Estimates, from a fitted model

# ML-estimated band gap energy [eV]; ML-estimated total thermal conductivity [W m⁻¹ K⁻¹]; ML-estimated Young's modulus [GPa]
Cs2FeS2 | 1.88 0.99 25.2
BaPb(GeO3)3 [P-6c2] | 3.59 2.14 102
Hf2 Nd2 S7 [Fd3̄m, no. 227] | 1.56 1.03 102
Cd2GeSiP4 | 2.08 8.3 101
Cl6 Cs1 Li1 Zr1 | 4.83 0.72 21.2
K₁₀Cd₀.₂Zn₃.₈Ge₄S₁₇ | 3.27 1.14 31.7
Ga0.68In0.32As0.13Sb0.87 | 0.48 4.18 72
Ca1 Cd1 O1 Se1 | 2.70 2.74 71
In(BrO3)3 | 4.76 1.75 37.5
Na1 P1 S2 | 2.57 1.94 27.8
GeBi6Te3Se7 | 0.33 0.65 51
Cr₀.₉₈Fe₀.₀₂MnTe₃O₈ [P6₃mc, no. 186] | 2.65 1.66 75
NaNbSe3 | 1.01 0.91 37.6
Ba₁.₉Sr₀.₁F₃I | 6.17 1.58 48.5
calcium metaplumbate | 2.32 2.77 144
Na₀.₈Li₀.₂PMo₂O₈ | 1.94 2.71 78
As1 Cs1 Na2 [Fm3̄m, no. 225] | 0.77 0.87 22.1
Zr₀.₈Ti₀.₂CoSb | 0.87 11.6 199
As2 Cr2 Cs2 O9 | 2.65 2.25 73
Er1 Li1 O4 Si1 | 7.22 3.40 157
Cu1 Nb1 S3 | 1.07 1.79 59
P2 Rb1 S6 Sm1 | 2.89 0.82 33.5
Cr2 Mg2 O19 Se6 | 3.31 2.08 75
Ag1 In1 S4 Si1 | 2.89 0.84 46.9